Output of a DFT surrogate (not simulated directly).

Calculations on Rh in Pd at 600 K with ML-DFT (r2SCAN) yield a GB segregation free energy of -0.1 eV. With ML-DFT (r2SCAN), we obtain for Mg-doped hcp-Co at 900 K a GB segregation free energy of -0.4 eV. With ML-DFT (r2SCAN), we obtain for Se in Ir at 800 K a GB segregation free energy of -1.4 eV. Calculations on the Ag(O) alloy at 400 K with ML-DFT (r2SCAN) yield a GB segregation free energy of -0.4 eV. Calculations on the Cu(Au) alloy at 650 K with ML-DFT (r2SCAN) yield a GB segregation free energy of -0.3 eV. With ML-DFT (r2SCAN), we obtain for Ca in Al at 800 K a GB segregation free energy of -1.1 eV. Calculations on Ge-doped hcp-Co at 750 K with ML-DFT (r2SCAN) yield a GB segregation free energy of -0.3 eV. Calculations on the Ta(K) alloy at 600 K with ML-DFT (r2SCAN) yield a GB segregation free energy of -1.8 eV. Calculations on the Al(Mo) alloy at 800 K with ML-DFT (r2SCAN) yield a GB segregation free energy of -0.3 eV. Calculations on S in Cu at 500 K with ML-DFT (r2SCAN) yield a GB segregation free energy of -1.0 eV. Calculations on the Ru(N) alloy at 650 K with ML-DFT (r2SCAN) yield a GB segregation free energy of -1.1 eV. With ML-DFT (r2SCAN), we obtain for the Cu(In) alloy at 600 K a GB segregation free energy of -0.6 eV. With ML-DFT (r2SCAN), we obtain for Tl in Cu at 700 K a GB segregation free energy of -0.7 eV. With ML-DFT (r2SCAN), we obtain for Sn in Cu at 700 K a GB segregation free energy of -0.6 eV. With ML-DFT (r2SCAN), we obtain for the Cu(Se) alloy at 400 K a GB segregation free energy of -0.9 eV. With ML-DFT (r2SCAN), we obtain for the Ir(P) alloy at 700 K a GB segregation free energy of -1.8 eV. With ML-DFT (r2SCAN), we obtain for the Cu(Sr) alloy at 750 K a GB segregation free energy of -1.9 eV. With ML-DFT (r2SCAN), we obtain for Be in Pt at 400 K a GB segregation free energy of -0.4 eV. With ML-DFT (r2SCAN), we obtain for the Cu(As) alloy at 500 K a GB segregation free energy of -0.6 eV. With ML-DFT (r2SCAN), we obtain for the Rh(As) alloy at 400 K a GB segregation free energy of -0.9 eV. With ML-DFT (r2SCAN), we obtain for the Cu(P) alloy at 550 K a GB segregation free energy of -0.9 eV. With ML-DFT (r2SCAN), we obtain for I in Au at 500 K a GB segregation free energy of -0.7 eV. With ML-DFT (r2SCAN), we obtain for the Ni(Ge) alloy at 400 K a GB segregation free energy of -0.4 eV. Calculations on the Ru(Pb) alloy at 600 K with ML-DFT (r2SCAN) yield a GB segregation free energy of -1.0 eV. Calculations on Y in Pt at 900 K with ML-DFT (r2SCAN) yield a GB segregation free energy of -0.7 eV. With ML-DFT (r2SCAN), we obtain for the Co(As) alloy at 700 K a GB segregation free energy of -0.6 eV. With ML-DFT (r2SCAN), we obtain for Bi in W at 550 K a GB segregation free energy of -2.3 eV. With ML-DFT (r2SCAN), we obtain for F in Cu at 500 K a GB segregation free energy of -1.0 eV. Calculations on the Ta(V) alloy at 500 K with ML-DFT (r2SCAN) yield a GB segregation free energy of -0.4 eV. With ML-DFT (r2SCAN), we obtain for the Rh(Na) alloy at 850 K a GB segregation free energy of -0.7 eV. Calculations on the Ni(Zn) alloy at 550 K with ML-DFT (r2SCAN) yield a GB segregation free energy of -0.2 eV. Calculations on Ba in Ti at 900 K with ML-DFT (r2SCAN) yield a GB segregation free energy of -0.6 eV.